Estimates, from a fitted model

Recall that the ML-estimated thermal conductivity of AlCoSe is 7.8 W/(m K).
Recall that the ML-estimated thermal conductivity of Rb2Te2O7 is 1.37 W/(m K).